## melt-quenched amorphous Ge3S2
ML-r²SCAN+D3 results
remark: a learned potential made the glass
estimated electronic band gap ignoring tail states: 1.39 eV

## Al8Ga4Sb3As9 in P4_1
ML-r²SCAN+rVV10 results
formation enthalpy: -0.43 eV atom⁻¹

## trigonal Si3N4(10-10) contacted by hexagonal YCu5(10-10)
ML-r²SCAN+rVV10 with HSE06 band edges results
remark: this method failed a lab check
n-type barrier height: 3.66 eV

## YTi11Sn in C2/m
ML-DFT-r2SCAN results
elastic shear modulus: 47.7 GPa

## ZrO2 in P21/c, Nb on Zr's site
an ML model of the study of a defect (r²SCAN, against HSE06's band edges) results
remark: further charges may be stable
ΔHf of the defect at EF = E_VBM + Eg/2 in its most favorable growth limit: -0.25 eV

## Mg3Mn2Be15Te20 in P-1
ML-DFT-HSE06 results
estimated bandgap: 2.42 eV

## melt-quenched amorphous Ta-Nb-O (cation ratio Ta:Nb = 74:26)
ML-DFT-r2SCAN results
remark: a learned potential made the glass
static relative permittivity εr: 20.5

## Sb2S3 in Pnma, substitutional oxygen on the antimony site, at the chemical potential limit most favorable to the defect
ML-r²SCAN+rVV10 with HSE06 band edges results
remark: further charges may be stable
defect formation energy at mid-gap: 1.13 eV

## crystalline AgZnC2 on amorphous HfO2
ML-DFT-r2SCAN results
remark: a learned potential made the glass; this method failed a lab check
WF_eff: 4.04 eV

## BeZn2AsP3 in Pca2_1, temperature: 300
ML-r²SCAN+rVV10 results
average lattice thermal conductivity κL at 300 K without isotope scattering (Boltzmann transport equation, r2SCAN): 10.7 W/(m K)

## AlGe2AsAu2Se8 in P-1
ML-DFT-r2SCAN results
elastic shear modulus: 9.0 GPa

## AgTaO3/BaxCa1−xHfO3 (x = 0.5) interface, coherently strained to (001)-oriented PrScO3
an ML model of a dielectric-dependent hybrid + SOC results
remark: this method failed a lab check
VBO (AgTaO3 − Ba0.5Ca0.5HfO3): 1.03 eV

## ML Sb2Te3 supported on NiTe2
ML-r²SCAN+rVV10 with HSE06 band edges results
remark: this method failed a lab check
n-type barrier height: 0.04 eV

## Pt3Zn/Ge(001)
ML-DFT-r2SCAN results
interface energy: -0.33 J/m²

## amorphous Al67Y33 oxynitride with 35% N
ML-r²SCAN with HSE06's shift results
remark: a learned potential made the glass; this method failed a lab check
estimated Tauc optical gap: 4.21 eV

## Pd4Pt4In in I4/mmm
ML-DFT-r2SCAN results
formation enthalpy: -0.22 eV atom⁻¹

## cubic CdTe(111)A/rhombohedral Bi2Te3(0001) stack
ML-r²SCAN+rVV10 results
remark: this method failed a lab check
W_sep: 0.31 J/m²

## CsHoTe2 in R-3m
ML-r²SCAN+rVV10 results
conduction-band effective mass: 0.44 m_0

## β-Al0.25In0.5Ga1.25O3/β-(AlxIn1−x)2O3 (x = 0.75) interface, coherently strained to (001)-oriented β-Al0.5Ga1.5O3
an ML model of a dielectric-dependent hybrid + SOC results
remark: this method failed a lab check
CBO (β-Al1.5In0.5O3 − β-Al0.25In0.5Ga1.25O3): 1.02 eV

## In3SSe3 in P2_1/m
ML-DFT-HSE06 results
estimated bandgap: 0.00 eV

## Sr2IrPtN in P4/mmm
ML-DFT-r2SCAN results
formation enthalpy: -0.68 eV atom⁻¹

## DyFe2Al2B(104) in P4/mmm
ML-DFT-PBEsol results
vacuum work function: 4.18 eV

## tetragonal Cu2ZnGeS4(001) contacted by tetragonal SrGa4(112)
ML-r²SCAN+rVV10 with HSE06 band edges results
remark: this method failed a lab check
n-type barrier height: 0.50 eV

## melt-quenched amorphous Te-Sn-Sb-Se (16 at.% Sn, 13 at.% Sb and 13 at.% Se, balance Te)
ML-r²SCAN+D3 results
remark: a learned potential made the glass
estimated electronic band gap ignoring tail states: 0.95 eV

## Li2MgNiO4 in P2/c, neutral oxygen vacancy, O-rich chemical potentials
ML-DFT-r2SCAN results
ΔEf: 2.25 eV

## Sc2BiRhS6 in C2/m
ML-DFT-r2SCAN results
elastic shear modulus: 26.8 GPa

## Pt, dilute Ti solute
ML-DFT-r2SCAN results
E_sol relative to the pure solute element: -4.15 eV

## Cu2HfO5 in P1
ML-DFT-HSE06 results
electronic dielectric constant: 7.49

## Cd4BeO2Se3 in R3m
ML-DFT-r2SCAN results
formation enthalpy: -1.08 eV atom⁻¹

## melt-quenched amorphous Sn-Te-Zr-As (28 at.% Te, 15 at.% Zr and 13 at.% As, balance Sn)
ML-DFT-r2SCAN results
remark: a learned potential made the glass
static relative permittivity εr: 31.1

## P3Os4Pd3Ru2 in P2/m
ML-r²SCAN, quasi-harmonic to first order results
r2SCAN-calculated average linear thermal expansivity at T = 300 K: 7.6 ×10⁻⁶ K⁻¹

## NaSbO3/KxNa1−xNbO3 (x = 0.5) interface, coherently strained to (001)-oriented Sr0.5Pb0.5Hf0.5Sn0.5O3
an ML model of a dielectric-dependent hybrid + SOC results
remark: this method failed a lab check
CBO (K0.5Na0.5NbO3 − NaSbO3): 0.80 eV